Estimates, from a fitted model

Columns: ML-estimated bandgap [electron-volts]; ML-estimated bulk modulus [GPa]; ML-estimated fusion temperature [K]; ML-estimated Debye temperature Θ_D [kelvin]
Sr₂TiSi₃PbO₁₁ = 3.60, 99, 1530, 439
I₃Tl (#148) = 1.42, 10.7, 486, 93.6
K₂Fe₀.₈Cr₀.₂NaS₄ = 1.45, 23.5, 891, 231
Os₀.₈Ni₀.₂S₂ = 0.81, 146, 1446, 356
YCoPbO₄ = 1.71, 118, 1563, 337
Y3CuGeS7 = 2.50, 72, 1475, 324
NaInS₁.₈O₀.₂ = 2.83, 46.4, 1200, 276
LaZnAgS3 = 2.46, 59, 1342, 265
MgPbO₃ = 2.64, 139, 1658, 407
Na₂Ga₂SiS₆ = 3.64, 29.2, 1026, 268
In₀.₉₅Ga₀.₀₅N = 1.01, 132, 1623, 393
HBi₃(ClO₂)₂ = 3.20, 57, 973, 214
Cd₃P₁.₉₂As₀.₀₈ = 0.57, 64, 1094, 223
In₃.₆Ge₀.₄TiO₈ = 3.54, 170, 1797, 452
CaBe₂Sb₂ (#164) = 0.69, 57, 1473, 319
Pr₀.₉₅Eu₀.₀₅ScO₃ (#62) = 5.23, 177, 2453, 522